Estimates for ideal, clean interfaces

At the estimated r²SCAN+rVV10 level, a Mg(0001)/MoO3(100) junction (remark: this method failed a lab check: work of separation) shows a separation work of 3 J/m².

At the estimated r²SCAN+rVV10 level, a WB(001)/ScB2(0001) junction shows a separation work of 4.81 J/m².

According to estimated r²SCAN+rVV10, a Ba3In2O6(001)/LiI(100) junction has a separation work of 0.86 J/m².

At the estimated r²SCAN+rVV10 level, a Co2FeAl(111)/Nb2Se3(10-1) junction shows a separation work of 1.74 J/m².

At the estimated r²SCAN+rVV10 level, P63/mmc Ta4AlC3(0001) on Immm Li2PdO2(001) (remark: this method failed a lab check: work of separation) shows a separation work of 2.7 J/m².

At the estimated r²SCAN+rVV10 level, a Pt2Si(100)/BaMoO3(110) junction shows a separation work of 1.45 J/m².

According to estimated r²SCAN+rVV10, a Fe3O4(100)/PbF4(001) junction (remark: this method failed a lab check: work of separation) has a separation work of 4.96 J/m².

At the estimated r²SCAN+rVV10 level, B-terminated MgB2(10−14) (aluminium diboride structure) covered by Sn(100) (remark: this method has passed no lab check, and failed one on pairs that react) shows an ideal work of separation (W_sep) of 1.33 J/m².

According to estimated r²SCAN+rVV10, a PtSb(10-11)/TaRu(101) junction has a separation work of 3.13 J/m².

At the estimated r²SCAN+rVV10 level, a MgPd(100)/Ni3Ge(100) junction shows a separation work of 3.49 J/m².

According to estimated r²SCAN+rVV10, MgF2(101) (rutile structure) covered by Al3Sc(111) (remark: this method failed a lab check: a work of adhesion's change between two substrates) has an ideal work of separation (W_sep) of 0.78 J/m².

According to estimated r²SCAN+rVV10, a Sn(100)/RbSmO2(10-14) junction (remark: this method failed a lab check: work of separation) has a separation work of 0.63 J/m².

At the estimated r²SCAN+rVV10 level, a LuMg(100)/KZnF3(100) junction (remark: this method failed a lab check: work of separation) shows a separation work of 2.93 J/m².

According to estimated r²SCAN+rVV10, a NdAlO3(10-11)/PbSb2O6(11-20) junction has a separation work of 1.8 J/m².

At the estimated r²SCAN+rVV10 level, Fm-3m ScSb(100) on P6/mmm ThNi2(0001) shows a separation work of 2.45 J/m².

According to estimated r²SCAN+rVV10, a ZrTe5(010)/BeTe(111)A junction (remark: this method failed a lab check: work of separation) has a separation work of 0.38 J/m².

According to estimated r²SCAN+rVV10, a ZrSiS(001)/LaMg3(100) junction has a separation work of 1.33 J/m².

At the estimated r²SCAN+rVV10 level, a BaNb7O9(001)/MgAl2O4(100) junction (remark: this method failed a lab check: work of separation) shows a separation work of 1.94 J/m².

According to estimated r²SCAN+rVV10, a body-centered cubic W(111)/BaMg2As2(0001) junction (remark: this method failed a lab check: work of separation) has a separation work of 2.82 J/m².

According to estimated r²SCAN+rVV10, an Ag2O(100)/Ag2GeO3(001) junction has a separation work of 1.58 J/m².

According to estimated r²SCAN+rVV10, Pnma GdScO3(110) on P42/m La2Pd2O5(110) has a separation work of 1.71 J/m².

At the estimated r²SCAN+rVV10 level, a CrB(010)/CuAl(10-1) junction shows a separation work of 4.14 J/m².

According to estimated r²SCAN+rVV10, an YGe(010)/As(0001) junction has a separation work of 1.17 J/m².

According to estimated r²SCAN+rVV10, a Pt(111)/AgGaS2(103) junction (remark: this method failed a lab check: work of separation) has a separation work of 2.3 J/m².

At the estimated r²SCAN+rVV10 level, a NbIr3(100)/Ni3C(10-14) junction shows a separation work of 4.93 J/m².

According to estimated r²SCAN+rVV10, an In(110)/LaCuO2(11-20) junction (remark: this method failed a lab check: work of separation) has a separation work of 0.74 J/m².

At the estimated r²SCAN+rVV10 level, a LuMg(100)/YZn(100) junction shows a separation work of 3.33 J/m².

At the estimated r²SCAN+rVV10 level, a Ta2C(01-11)/Te2O5(001) junction (remark: this method failed a lab check: work of separation) shows a separation work of 3.35 J/m².

According to estimated r²SCAN+rVV10, MgWO4(010) (wolframite structure) covered by Pd(111) (remark: this method failed a lab check: a work of adhesion's change between two substrates) has an ideal work of separation (W_sep) of 0.89 J/m².

At the estimated r²SCAN+rVV10 level, a hexagonal C(0001)/SrAg5(11-21) junction shows a separation work of 0.48 J/m².

At the estimated r²SCAN+rVV10 level, a hexagonal NbN(10-11)/LaZn5(10-10) junction shows a separation work of 2.72 J/m².

At the estimated r²SCAN+rVV10 level, a TmMg(100)/Li(100) junction shows a separation work of 1.46 J/m².